Estimated by a model fitted to DFT

film of orthorhombic BaPd(010) on cubic HfN(100) / estimated r2SCAN+rVV10 / separation work 0.79 J/m^2
film of rhombohedral RbLuS2(0001) on cubic Si(111) / estimated r2SCAN+rVV10 / separation work 0.45 J/m^2
film of tetragonal Zr3Si(100) on cubic TmAu(100) / estimated r2SCAN+rVV10 / separation work 3.15 J/m^2
film of tetragonal Sr2Nb5O9(001) on MgCu2-type ScNi2(111) / estimated r2SCAN+rVV10 / separation work 2.82 J/m^2
film of hexagonal MoP(10-10) on rhombohedral NaRhO2(10-14) / estimated r2SCAN+rVV10 (remark: this method failed a lab check: work of separation) / separation work 1.69 J/m^2
film of Co2Si-type Ni2Ge(100) on hexagonal AuSn(0001) / estimated r2SCAN+rVV10 / separation work 2.3 J/m^2
film of thortveitite-type In2Si2O7(010) on cubic PbTe(110) / estimated r2SCAN+rVV10 / separation work 1.14 J/m^2
R-3 ZnTiO3(10-14) on R-3m B6As(10-11) / estimated r2SCAN+rVV10 / separation work 2.19 J/m^2
film of TiSi2(021) (Cmcm) on tetragonal FeNi(100) / estimated r2SCAN+rVV10 / separation work 3.78 J/m^2
film of 1T-PtTe2(0001) on fluorite-type PtIn2(111) / estimated r2SCAN+rVV10 / separation work 0.73 J/m^2
film of tetragonal BaHI(001) on cubic NaF(100) / estimated r2SCAN+rVV10 / separation work 0.16 J/m^2
P4/mmm MnIr(101) on P-1 HfZrO4(110) [baddeleyite (110)] / estimated r2SCAN+rVV10 (remark: this method failed a lab check: work of separation) / separation work 1.73 J/m^2
film of orthorhombic VB(111) on hexagonal Zn(0001) / estimated r2SCAN+rVV10 / separation work 2.58 J/m^2
Fm-3m Al(110) on P63/mmc Os(10-11) / estimated r2SCAN+rVV10 / separation work 4.64 J/m^2
La(001) on NbC(001) (rock salt structure) / estimated r2SCAN+rVV10 (remark: this method has passed no lab check, and failed one on pairs that react) / ideal work of separation (W_sep) 2.22 J/m^2
film of face-centered cubic Au(111) on cubic ScAuSn(110) / estimated r2SCAN+rVV10 (remark: this method failed a lab check: work of separation) / separation work 2.48 J/m^2